A fitted model's guesses for materials that may not exist (not simulated directly).

ML-r²SCAN with HSE06 band edges predicts that Zn vacancy in Zn3WO6 [C2/c] (in the growth that favours it most) (remark: further charges may be stable) has a formation energy with Fermi level in mid gap of 1.93 eV. ML-r²SCAN+rVV10 with HSE06 band edges predicts that an Ag vacancy in AgP15 [P-1] (under the most favorable growth conditions for the defect) (remark: further charges may be stable) has a formation energy with Fermi level in mid gap of 0.44 eV. ML-r²SCAN with HSE06 band edges predicts that Zn on Sb's site in GaSbO4 [C2/c] (in the growth that favours it most) (remark: further charges may be stable) has a formation energy with Fermi level in mid gap of 4.78 eV. an ML model of the study of a defect (r²SCAN, against HSE06's band edges, with one trapped carrier's self-interaction removed) gives C substituting for N in GaAl3N4 [Pm] (remark: further charges may be stable) a defect's formation energy in mid-gap, under the growth that favours it of 2.72 eV. ML-r²SCAN with HSE06 band edges predicts that Ga substituting for Zn in zinc metavanadate (ZnV2O6) [Pbcn] (under the most favorable growth conditions for the defect) (remark: further charges may be stable) has a formation energy with Fermi level in mid gap of -0.56 eV. ML-r²SCAN with HSE06 band edges predicts that an O vacancy in MnHf7O16 [P1] (under the most favorable growth conditions for the defect) (remark: further charges may be stable) has a formation energy with Fermi level in mid gap of 0.95 eV. ML-r²SCAN with HSE06 band edges predicts that a Si interstitial in YScO2Se [P21/m] (under the most favorable growth conditions for the defect) (remark: further charges may be stable) has a formation energy with Fermi level in mid gap of 3.78 eV. ML-r²SCAN+rVV10 with HSE06 band edges gives F on Se's site in CsGeSe3 [P21/c] (in the growth that favours it most) (remark: further charges may be stable) a formation energy with Fermi level in mid gap of 1.09 eV. ML-r²SCAN with HSE06 band edges predicts that Mn on Nb's site in LuNbO4 [P2/c] (in the growth that favours it most) (remark: further charges may be stable) has a formation energy with Fermi level in mid gap of 0.46 eV. ML-r²SCAN with HSE06 band edges gives an Ac vacancy in NaAcTe2 [P212121] (under the most favorable growth conditions for the defect) (remark: further charges may be stable) a formation energy with Fermi level in mid gap of 1.60 eV. ML-r²SCAN with HSE06 band edges predicts that a Nb-on-Ta antisite in Ag6TaNbSe8 [F-43m] (under the most favorable growth conditions for the defect) (remark: further charges may be stable) has a formation energy with Fermi level in mid gap of 0.10 eV. an ML model of the study of a defect (r²SCAN, against HSE06's band edges) gives a H interstitial in Mg3Al2N4 [C2/c] (remark: further charges may be stable) a defect's formation energy in mid-gap, under the growth that favours it of 1.10 eV. ML-r²SCAN+rVV10 with HSE06 band edges gives interstitial Cd in Mg2Cd3Se5 [I-4m2] (in the growth that favours it most) (remark: further charges may be stable) a formation energy with Fermi level in mid gap of 0.98 eV. ML-r²SCAN+rVV10 with HSE06 band edges predicts that a S-on-Se antisite in As2Se2S [P-3m1] (under the most favorable growth conditions for the defect) (remark: further charges may be stable) has a formation energy with Fermi level in mid gap of 0.01 eV. ML-r²SCAN with HSE06 band edges predicts that a Co interstitial in germanium dioxide (GeO2) [Pbcn] (under the most favorable growth conditions for the defect) (remark: further charges may be stable) has a formation energy with Fermi level in mid gap of 1.65 eV. ML-r²SCAN with HSE06 band edges gives F on O's site in Rb4TeO5 [P-1] (in the growth that favours it most) (remark: further charges may be stable) a formation energy with Fermi level in mid gap of 0.39 eV. ML-r²SCAN with HSE06 band edges gives a Zn vacancy in ZnP [Pbca] (under the most favorable growth conditions for the defect) (remark: further charges may be stable) a formation energy with Fermi level in mid gap of 0.55 eV. ML-r²SCAN with HSE06 band edges predicts that La on Ba's site in Ba2BiAsO6 [R-3] (in the growth that favours it most) (remark: further charges may be stable) has a formation energy with Fermi level in mid gap of 0.44 eV. ML-r²SCAN+rVV10 with HSE06 band edges predicts that Tm substituting for Li in RbLiTe [P4/nmm] (under the most favorable growth conditions for the defect) (remark: further charges may be stable) has a formation energy with Fermi level in mid gap of 0.57 eV. ML-r²SCAN with HSE06 band edges predicts that Si substituting for Ga in BaNdGaO4 [P212121] (under the most favorable growth conditions for the defect) (remark: further charges may be stable) has a formation energy with Fermi level in mid gap of -0.30 eV. ML-r²SCAN+rVV10 with HSE06 band edges gives Br substituting for Se in MgCd2Se2S [Cmc21] (under the most favorable growth conditions for the defect) (remark: further charges may be stable) a formation energy with Fermi level in mid gap of -0.13 eV. ML-r²SCAN with HSE06 band edges gives Br substituting for Se in CdZn4Se5 [R3m] (under the most favorable growth conditions for the defect) (remark: further charges may be stable) a formation energy with Fermi level in mid gap of 0.15 eV. ML-r²SCAN+rVV10 with HSE06 band edges gives Pr substituting for Dy in KDyS2 [R-3m] (under the most favorable growth conditions for the defect) (remark: further charges may be stable) a formation energy with Fermi level in mid gap of 0.06 eV. ML-r²SCAN with HSE06 band edges gives Bi vacancy in Ba2NbBiO6 [Fm-3m] (in the growth that favours it most) (remark: further charges may be stable) a formation energy with Fermi level in mid gap of -0.89 eV. ML-r²SCAN+rVV10 with HSE06 band edges predicts that a S-on-Cd antisite in CdZn4S5 [I-4] (under the most favorable growth conditions for the defect) (remark: further charges may be stable) has a formation energy with Fermi level in mid gap of 2.13 eV. an ML model of the study of a defect (r²SCAN+rVV10, against HSE06's band edges, with one trapped carrier's self-interaction removed) gives N substituting for Te in Mg4Te2SeS [I-42m] (remark: further charges may be stable) a defect's formation energy in mid-gap, under the growth that favours it of 1.56 eV. ML-r²SCAN+rVV10 with HSE06 band edges gives O substituting for Se in SiSeS [Cmmm] (under the most favorable growth conditions for the defect) (remark: further charges may be stable) a formation energy with Fermi level in mid gap of 1.02 eV. an ML model of the study of a defect (r²SCAN, against HSE06's band edges, with one trapped carrier's self-interaction removed) gives Mg substituting for Ga in gallium oxide (Ga2O3) [C2/m] (remark: further charges may be stable) a defect's formation energy in mid-gap, under the growth that favours it of 1.06 eV. ML-r²SCAN with HSE06 band edges predicts that Dy substituting for Na in moskvinite-(Y) (KNa2YSi6O15) (under the most favorable growth conditions for the defect) (remark: further charges may be stable) has a formation energy with Fermi level in mid gap of -0.75 eV. an ML model of the study of a defect (r²SCAN, against HSE06's band edges) gives Mg substituting for Ga in GaAlSb2 [R3m] (remark: further charges may be stable) a defect's formation energy in mid-gap, under the growth that favours it of 0.38 eV. ML-r²SCAN with HSE06 band edges predicts that an O self-interstitial in RbZn2(HPO4)(PO4) [P-1] (under the most favorable growth conditions for the defect) (remark: further charges may be stable) has a formation energy with Fermi level in mid gap of 2.67 eV. ML-r²SCAN with HSE06 band edges predicts that Ni substituting for Lu in LuY3O6 [C2] (under the most favorable growth conditions for the defect) (remark: further charges may be stable) has a formation energy with Fermi level in mid gap of 1.21 eV.